Machine-learning estimates, not calculations

When Fm-3m Co(110) on P-31c Ti3O(0001) is calculated with ML-predicted r²SCAN+rVV10, the interfacial work of separation is 5.56 J/m2.